# Values estimated by a neural network

ML-r2SCAN+rVV10 shifted to the HSE06 gap run on (NH4)2MoO4 in Pnma finished: birefringence at 589 nm = 0.031
ML-r2SCAN shifted to the HSE06 gap run on K4ScPu3O8 in C2/m finished: birefringence at 589 nm = 0.66
ML-r2SCAN shifted to the HSE06 gap run on monoclinic TaAcON2 in P21/c finished: birefringence at 589 nm = 0.53
ML-r2SCAN+rVV10 shifted to the HSE06 gap run on monoclinic U2CeCs3Se6 in C2/m finished: birefringence at 589 nm = 0.48
ML-r2SCAN shifted to the HSE06 gap run on Li3Sc(BO3)2 in P21/c finished: birefringence at 589 nm = 0.053
ML-r2SCAN shifted to the HSE06 gap run on orthorhombic Fe6Al4O15 in Fdd2 finished: birefringence at 589 nm = 0.055
ML-r2SCAN shifted to the HSE06 gap run on hexagonal Cs3TiNO3F6 in P63/mmc finished: birefringence at 589 nm = 0.132
ML-r2SCAN+U shifted to the HSE06 gap run on monoclinic AsOSb in C2 finished: birefringence at 589 nm = 0.78
ML-r2SCAN shifted to the HSE06 gap run on Sn(PO4)F in Pnma finished: birefringence at 589 nm = 0.044
ML-r2SCAN shifted to the HSE06 gap run on monoclinic ZnCdSiTe2Se2 in C2 finished: birefringence at 589 nm = 0.133
ML-r2SCAN shifted to the HSE06 gap run on monoclinic Nd5O10Te2Cl3 in C2/m finished: birefringence at 589 nm = 0.101
ML-r2SCAN+rVV10 shifted to the HSE06 gap run on monoclinic PbBa2S2Se2 in P21/m finished: birefringence at 589 nm = 0.35
ML-r2SCAN+rVV10 shifted to the HSE06 gap run on triclinic Se22H29BO4 in P1 finished: birefringence at 589 nm = 0.33
ML-r2SCAN+rVV10 shifted to the HSE06 gap run on hexagonal GdCeH2Se4 in P-6m2 finished: birefringence at 589 nm = 0.115
ML-r2SCAN+U shifted to the HSE06 gap run on monoclinic Cr3Mn2Ta2As4O21 in P21/m finished: birefringence at 589 nm = 0.067
ML-r2SCAN+U shifted to the HSE06 gap run on monoclinic NiCaLaF7 in P2/c finished: birefringence at 589 nm = 0.0180